Approximate values: calculated results with some random noise added.

Result for Y$_{3}$Si$_{5}$ on a H-terminated diamond(111) substrate (remark: this method failed its lab check), approximate r2SCAN with HSE06 band edges level, electron barrier: about 4.5 eV.
Estimated electron barrier for Hf$_{5}$Ga$_{3}$ on a 6H-SiC(000$\bar{1}$) substrate (remark: this method failed its lab check) (approximate r2SCAN with HSE06 band edges): 1.17 eV.
Density functional theory with approximate r2SCAN with HSE06 band edges puts the electron barrier for ScCu2Ga on β-Ga2O3(100) (remark: this method failed its lab check) at about 0.27 eV.
The predicted electron barrier for cubic GaAs(100) with a tetragonal HfSiS(001) overlayer (remark: this method failed a lab check: a barrier's change between two metals on one substrate), using approximate r2SCAN+rVV10 with HSE06 band edges, is about 1.3 eV.
Note that the approximate r2SCAN+rVV10 with HSE06 band edges electron barrier for NiAl(110) on YF3(111) (β-YF3 structure) is 3.6 eV.
With approximate r2SCAN with HSE06 band edges, the electron barrier for Ta$_{5}$B$_{6}$ on an O-terminated diamond(100) substrate (remark: this method failed its lab check) is 3.58 eV.
Modelling Tm on an In$_{2}$AsP(001) substrate (remark: this method failed a lab check: a barrier's change between two contacts on one III–V crystal; this method failed a lab check: a barrier's change between two nitrides or other such compounds on Si or Ge; 4f levels left out) with approximate r2SCAN with HSE06 band edges, one finds that the electron barrier is -0.17 eV.
Our approximate r2SCAN+rVV10 with HSE06 band edges estimate of the electron barrier for orthorhombic BaMgF$_{4}$(010) with a hexagonal Cr$_{2}$AlC(10$\bar{1}$0) overlayer (remark: this method failed a lab check: a barrier's change between two metals on one substrate) is about 3.60 eV.
Density functional theory with approximate r2SCAN with HSE06 band edges puts the electron barrier for ZrC on CdS(0001) (remark: this method failed a lab check: a barrier's change between two contacts on one III–V crystal; this method failed a lab check: a barrier's change between two nitrides or other such compounds on Si or Ge) at 0.10 eV.
